| formula | functional | remark | EWF [eV] |
|---|---|---|---|
| largely disordered ReY/a-Al2O3 | ML-r²SCAN | a learned potential made the glass; this method failed a lab check | 3.29 |
| crystalline NbAlN2 on amorphous HfSiO4 with 4.5 O/nm² between them | ML-r²SCAN | a learned potential made the glass; this method failed a lab check | 4.62 |
| crystalline SiBe on amorphous HfO2 | ML-r²SCAN | a learned potential made the glass; this method failed a lab check | 3.63 |
| Ni3Tc/a-ZrO2 | ML-r²SCAN | a learned potential made the glass; this method failed a lab check | 4.39 |
| largely disordered Al3Cu on amorphous Al2O3 with 2 O/nm² between them | ML-r²SCAN | a learned potential made the glass; this method failed a lab check | 3.53 |
| La3W on amorphous HfSiO4 | ML-r²SCAN | a learned potential made the glass; this method failed a lab check | 3.69 |
| IrTi on amorphous Al2O3 with 7 O/nm² between them | ML-r²SCAN | a learned potential made the glass; this method failed a lab check | 4.69 |
| Ta3Ir on amorphous ZrO2 | ML-r²SCAN | a learned potential made the glass; this method failed a lab check | 3.95 |
| Pt3Fe/a-ZrO2, interfacial oxygen 4.5 nm⁻² | ML-r²SCAN | a learned potential made the glass; this method failed a lab check | 5.61 |
| crystalline Ni3W/a-Al2O3, interfacial oxygen 2 nm⁻² | ML-r²SCAN | a learned potential made the glass; this method failed a lab check | 4.69 |
| crystalline Al/a-SiO2 | ML-r²SCAN | a learned potential made the glass; this method failed a lab check | 3.87 |
| Tc3Ir/a-ZrO2, interfacial oxygen 4.5 nm⁻² | ML-r²SCAN | a learned potential made the glass; this method failed a lab check | 4.71 |
| HfNi/a-ZrO2, interfacial oxygen 7 nm⁻² | ML-r²SCAN | a learned potential made the glass; this method failed a lab check | 3.68 |
| LuIr/a-HfSiO4 | ML-r²SCAN | a learned potential made the glass; this method failed a lab check | 3.91 |
| CoIn/a-Al2O3 | ML-r²SCAN | a learned potential made the glass; this method failed a lab check | 4.07 |
| Hf3Sr/a-ZrO2 | ML-r²SCAN | a learned potential made the glass; this method failed a lab check | 3.54 |
| crystalline W3Ta on amorphous ZrO2 with 4.5 O/nm² between them | ML-r²SCAN | a learned potential made the glass; this method failed a lab check | 4.05 |
| Pt3Cr/a-Al2O3, interfacial oxygen 7 nm⁻² | ML-r²SCAN | a learned potential made the glass; this method failed a lab check | 6.30 |
| crystalline MoZn on amorphous ZrO2 | ML-r²SCAN | a learned potential made the glass; this method failed a lab check | 3.93 |
| PdHf on amorphous ZrO2 | ML-r²SCAN | a learned potential made the glass; this method failed a lab check | 3.76 |
| Zn3Ta on amorphous HfO2 | ML-r²SCAN | a learned potential made the glass; this method failed a lab check | 3.79 |
| Ir3La on amorphous HfO2 | ML-r²SCAN | a learned potential made the glass; this method failed a lab check | 3.74 |
| Fe3W/a-ZrO2 | ML-r²SCAN | a learned potential made the glass; this method failed a lab check | 4.24 |
| crystalline Ir3Ta/a-ZrO2 | ML-r²SCAN | a learned potential made the glass; this method failed a lab check | 4.44 |
| CoSr/a-SiO2 | ML-r²SCAN | a learned potential made the glass; this method failed a lab check | 2.87 |
| crystalline WZrN2/a-ZrO2, interfacial oxygen 7 nm⁻² | ML-r²SCAN | a learned potential made the glass; this method failed a lab check | 4.42 |
| Sn3Ru/a-ZrO2, interfacial oxygen 2 nm⁻² | ML-r²SCAN | a learned potential made the glass; this method failed a lab check | 4.46 |
| Ta3Mo on amorphous Al2O3 | ML-r²SCAN | a learned potential made the glass; this method failed a lab check | 3.90 |
| Sr3Al/a-Al2O3 | ML-r²SCAN | a learned potential made the glass; this method failed a lab check | 3.24 |
| crystalline Mo3NbC4 on amorphous HfSiO4 | ML-r²SCAN | a learned potential made the glass; this method failed a lab check | 4.56 |
| crystalline VInC2/a-ZrO2, interfacial oxygen 4.5 nm⁻² | ML-r²SCAN | a learned potential made the glass; this method failed a lab check | 3.96 |
| ZnIn/a-ZrO2 | ML-r²SCAN | a learned potential made the glass; this method failed a lab check | 3.94 |